A fitted model's guesses for possibly hypothetical materials

Within ML-DFT-r2SCAN, RuPt2Pd in Pnnm, orthorhombic is found to have an incompressibility of 258 GPa.